# Machine-learning estimates (not simulated directly)

Q: What does ML-r2SCAN+rVV10 give for AuOSb2 in R-3m?
A: The reflectance (450 nm) is 68 %.

Task: estimate the ML-DFT (r2SCAN) result for Y2RuZn2 in Immm.
Answer: reflectance (450 nm) 53 %

Task: estimate the ML-DFT (r2SCAN) result for Si2Y5Zn2 in Cmce.
Answer: reflectance (450 nm) 43 %

Q: What does ML-DFT (r2SCAN) give for B2 HfPd?
A: The reflectance (450 nm) is 24 %.